ML-r2SCAN meta-GGA predicts that MoB/β-Ga₂O₃(2̄01) has an energy per unit interface area of 1.8 J m-2.
ML-r2SCAN meta-GGA predicts that a Cr₃Rh gate electrode on amorphous ZrO₂, interfacial oxygen 7 nm⁻² (remark: a learned potential made the glass) has a work of adhesion Wad for rigid separation of 2.6 J m-2.
ML-r2SCAN+rVV10 predicts that InAlTeO6 (Pnma) has a predicted band gap of 2.6 eV.
ML-r2SCAN meta-GGA predicts that orthorhombic K₂ZrH₆ (Ama2, #40) has an optical dielectric constant of 3.3.
ML-r2SCAN+rVV10 gives hexagonal NiTiTe₃ (P6₃mc, #186) a predicted band gap of 0.0 eV.
ML-HSE06 hybrid DFT predicts that the (10-1) surface of Y2MoO6 (P2/c) (from the bulk band edges) has an ionization potential of 7.9 eV.
ML-r2SCAN+U+rVV10 predicts that the (081) surface of FeIn2PuO8 (Cmmm) (from the bulk band edges) has an ionization potential of 7.0 eV.
ML-r2SCAN meta-GGA predicts that the (100) surface of MgCN2 (Pnma) has an ionization potential of 5.8 eV.
ML-r2SCAN meta-GGA gives W–Co–Fe metallic glass (39 at.% W, 32 at.% Co and 29 at.% Fe) (remark: a learned potential made the glass; the modulus is about 15% above a fully relaxed glass's) a Young's modulus of 187 GPa.
ML-r2SCAN meta-GGA gives Rh₂Si/AlN(101̄0) an energy per unit interface area of 2.2 J m-2.
an ML model of the study of a defect (r2SCAN, against HSE06's band edges, with one trapped carrier's self-interaction removed) predicts that the lithium interstitial (Liᵢ) in orthorhombic Si₂ON₂ (Cmc2₁, #36) (remark: further charges may be stable) has a defect formation energy at mid-gap under the most favorable growth conditions of 0.4 eV.
ML-r2SCAN meta-GGA gives the (011) facet of orthorhombic Mg₅Zr₃F₂₂ (P2₁2₁2, #18) (from the bulk band edges) an ionization potential of 10.3 eV.
ML-HSE06 with spin–orbit coupling gives Al0.4375Ga0.5625As/GaAs0.25P0.75 on GaAs(001) (remark: this method failed a lab check) a CBO (GaAs₀.₂₅P₀.₇₅ relative to Al₀.₄₃₇₅Ga₀.₅₆₂₅As) of -0.2 eV.
ML-r2SCAN meta-GGA predicts that tetragonal V₅B₂ (I4/mcm, #140) has a formation energy from the elements of -0.5 eV/atom.
an ML model of the study of a defect (r2SCAN, against HSE06's band edges) gives the hydrogen interstitial (Hᵢ) in tetragonal GaAl₃N₄ (I4̄2m, #121) (remark: further charges may be stable) a defect formation energy at mid-gap under the most favorable growth conditions of 2.1 eV.
ML-r2SCAN meta-GGA predicts that rhombohedral CrFe₂Pd₁₇PtRhAu₄ (R3m, #160) has a Drude plasma frequency of 4.0 eV.